Estimates, from a fitted model

# ML-estimated bulk modulus [GPa]; ML-estimated shear modulus [gigapascals]; ML-estimated heat conductivity [W m⁻¹ K⁻¹]; ML-estimated formation energy [eV/atom]
Al2Si0.935O4.408F1.76H0.24: 160 110 8.4 -3.45
InS3: 30 16.0 2.01 -0.52
LiTe2Yb: 39 19.0 1.29 -1.43
Tb4Ga21Pd10: 110 50 23.2 -0.67
NbNS: 150 79 9.2 -1.06
CaFe(SiS3)2: 46 22.9 1.64 -1.17
ordered Sr0.5Ca0.5GeO3: 100 54 2.83 -2.65
CrBr3O9: 19 12.0 1.77 -0.33